ML-r²SCAN+U+rVV10 predicts that the Y2CuHfO6 (001) surface (space group Pc) has a surface energy of 1.5 J/m².